Machine-learning estimates, not calculations

Compound; Theory; Remark; Result
Cu(001)/Co2Si-structured Ni₂Si(210) interface; ML-r2SCAN+rVV10; this method has passed no lab check, and failed one on pairs that react; work of interfacial separation per unit area 3.4 J/m^2
Ti₃AlC(110) covered by BaPd(010); ML-r2SCAN+rVV10; -; interface separation energy 1.8 J/m^2
ZrTe₅(021) covered by V(110); ML-r2SCAN+rVV10; -; interface separation energy 2.2 J/m^2
KCl(100) covered by Mo₃Al₂C(100); ML-r2SCAN+rVV10; this method failed a lab check: work of separation; interface separation energy 0.5 J/m^2
trigonal La₂O₃(0001) covered by LaRh(001); ML-r2SCAN+rVV10; this method failed a lab check: work of separation; interface separation energy 1.1 J/m^2
CuBSe₂(101) covered by AgGaSe₂(101); ML-r2SCAN+rVV10; -; interface separation energy 0.8 J/m^2
Tl(0001)/rock salt-structured CaO(110) interface; ML-r2SCAN+rVV10; this method failed a lab check: a work of adhesion's change between two substrates; work of interfacial separation per unit area 0.9 J/m^2
ZnSnF₆(01-12) covered by cubic C(110); ML-r2SCAN+rVV10; -; interface separation energy 0.5 J/m^2
Pm-3m YbIn(111) on P42/mnm TiO2(101); ML-r2SCAN+rVV10; this method failed a lab check: work of separation; interface separation energy 1.8 J/m^2
Cmcm NiB(010) on P63mc CdBr2(0001) [4H polytype]; ML-r2SCAN+rVV10; this method failed a lab check: work of separation; interface separation energy 0.3 J/m^2
GaP(111)A covered by PrMg(100); ML-r2SCAN+rVV10; this method failed a lab check: work of separation; interface separation energy 2.4 J/m^2
Pm-3m TmIn3(110) on P63/mmc Ho(0001); ML-r2SCAN+rVV10; -; interface separation energy 2.6 J/m^2